amorphous Ta0.6La0.4O1.8N0.2 on 4H-SiC by ML-r2SCAN with hybrid band edges (remark: a learned potential made the glass; this method failed a lab check) → electron barrier 0.17 eV
amorphous B2O3 on GaN by ML-r2SCAN with hybrid band edges (remark: a learned potential made the glass; this method failed a lab check) → electron barrier 4.70 eV
a-Ge0.6Al0.4Se1.1N0.47/GaN gate stack by ML-r2SCAN with hybrid band edges (remark: a learned potential made the glass; this method failed a lab check) → electron barrier 0.99 eV
a-Ti0.6Al0.4O1.8/InSb gate stack by ML-r2SCAN with hybrid band edges (remark: a learned potential made the glass; this method failed a lab check) → electron barrier 2.10 eV
a-Si0.8Nd0.2O1.9/GaN gate stack by ML-r2SCAN with hybrid band edges (remark: a learned potential made the glass; this method failed a lab check; 4f levels left out) → electron barrier 3.48 eV
a-Ti0.8Ca0.2O1.8/4H-SiC gate stack by ML-r2SCAN with hybrid band edges (remark: a learned potential made the glass; this method failed a lab check) → electron barrier -0.39 eV
a-Sc0.7Ti0.3O1.65/GaN gate stack by ML-r2SCAN with hybrid band edges (remark: a learned potential made the glass; this method failed a lab check) → electron barrier 1.26 eV
a-Ca0.6Si0.4O1.02N0.25/InGaAs2 gate stack by ML-r2SCAN with hybrid band edges (remark: a learned potential made the glass; this method failed a lab check) → electron barrier 2.93 eV
a-SiO2/Ga2AsSb gate stack by ML-r2SCAN with hybrid band edges (remark: a learned potential made the glass; this method failed a lab check) → electron barrier 4.08 eV
a-Zr0.7Si0.3O1.45N0.36/Si gate stack by ML-r2SCAN with hybrid band edges (remark: a learned potential made the glass; this method failed a lab check) → electron barrier 1.07 eV
amorphous Ta0.7Zr0.3O2.35 on 4H-SiC by ML-r2SCAN with hybrid band edges (remark: a learned potential made the glass; this method failed a lab check) → electron barrier 0.34 eV
a-Y0.8Sc0.2O1.5/GaN gate stack by ML-r2SCAN with hybrid band edges (remark: a learned potential made the glass; this method failed a lab check) → electron barrier 1.43 eV
a-TmYO3/InGaAs2 gate stack by ML-r2SCAN with hybrid band edges (remark: a learned potential made the glass; this method failed a lab check; 4f levels left out) → electron barrier 2.60 eV
a-Al0.6Si0.4O1.7/GaN gate stack by ML-r2SCAN with hybrid band edges (remark: a learned potential made the glass; this method failed a lab check) → electron barrier 3.47 eV
amorphous Ga0.5Si0.5O1.5N0.17 on Si by ML-r2SCAN with hybrid band edges (remark: a learned potential made the glass; this method failed a lab check) → electron barrier 0.80 eV
amorphous Ge0.9Ba0.1O1.9 on GaN by ML-r2SCAN with hybrid band edges (remark: a learned potential made the glass; this method failed a lab check) → electron barrier 1.00 eV